{"formula": "NiRhNbO₆", "sg": "P4₂nm, tetragonal", "xc": "ML-r2SCAN+U", "ΔEf [eV per atom]": -1.72}
{"formula": "amorphous Nb89Ge11 oxide", "xc": "ML-r2SCAN+rVV10", "remark": "a learned potential made the glass", "mass density ρm [g cm⁻³]": 4.07}
{"formula": "Sc₅Si₃/AlGaSb₂(001) metal-semiconductor junction", "xc": "ML-r2SCAN with HSE06 band edges", "remark": "this method failed a lab check", "n-type barrier height [eV]": 0.35}
{"formula": "CsInSe₂", "sg": "I-42d, tetragonal", "case": "interstitial cobalt atom (Coᵢ)", "xc": "ML-DD-RSH-CAM", "remark": "further charges may be stable", "trap level Et − Ev (0/+1) [eV]": 2.69}